Machine-learning estimates, not calculations

According to estimated r2SCAN+rVV10, TiSb2(110) (I4/mcm) with a BaAg5(10-10) (P6/mmm) overlayer has an ideal work of separation (W_sep) of 1.75 J/m^2.
According to estimated r2SCAN+rVV10, CoAl(110) on HfSiO4(101) (zircon structure) (remark: this method failed a lab check: a work of adhesion's change between two substrates) has a separation work of 1.28 J/m^2.
At the estimated r2SCAN+rVV10 level, WC(10-10) (P-6m2) with a MnGa(001) (P4/mmm) overlayer shows an ideal work of separation (W_sep) of 4.68 J/m^2.
At the estimated r2SCAN+rVV10 level, Li3PO4(100) (Pnma) with a Ta5B6(010) (Cmmm) overlayer (remark: this method failed a lab check: work of separation) shows an ideal work of separation (W_sep) of 0.77 J/m^2.